Learned estimates of DFT results for real and hypothetical materials (not first-principles results)

The (10-11) surface of BiRhWO6 [P3] was studied in ML-DFT (r2SCAN), where its energy of occupied surface states above the valence band maximum equals 0.196 eV. monoclinic SrCuF5 (strontium copper fluoride) [C2/c] was studied in ML-DFT (r2SCAN), where its mass per unit volume equals 3.84 g/cm³. triclinic Mg3Co4V6O24 (magnesium cobalt vanadium oxide) [P-1] was studied in ML-r2SCAN+U, where its largest site-resolved magnetic moment equals 2.79 μ_B. Within ML-r2SCAN shifted to the HSE06 gap, triclinic RaRh2(P2O7)2 [P-1] is found to have a η_max of an ideal 0.5 μm thick solar cell (direct transitions only) of 0.2 %. monoclinic KH2PO4 [P2_1/m] was studied in ML-DFT (r2SCAN), where its E(VB) − E(VB−1) equals 0.004 eV. Within ML-r2SCAN+rVV10, cubic Ca3PbSe3S [Pm-3m] is found to have a Young's modulus (Y) of 89 GPa. Within ML-r2SCAN+SOC, hexagonal Si6H6F4Cl4O8 [P6_3] is found to have a VB spin-splitting coefficient α of 0.0557 eV Å. Within ML-DFT (r2SCAN), orthorhombic Ba-Cu-Pd compound Ba2CuPd3 [Pmm2] is found to have a vt of 1.67 km s⁻¹. orthorhombic Pa2Se4Cl [Ima2] was studied in ML-r2SCAN+rVV10, where its ρ × λ (best axis) equals 131 ×10⁻¹⁶ Ω m². tetragonal La-Ni-Rh-Al compound La2NiRh3Al4 [P-4m2] was studied in ML-DFT (r2SCAN), where its imaginary permittivity ε″ at 633 nm equals 16.6. Si3Au3Sb4 [I-43d] was studied in ML-DFT (r2SCAN), where its F_vib(100 K) equals 20.5 meV atom⁻¹. tetragonal LaCoSiO [P4/nmm] was studied in ML-DFT (r2SCAN), where its imaginary dielectric function ε2 (interband only) at 1.5 eV equals 10.9.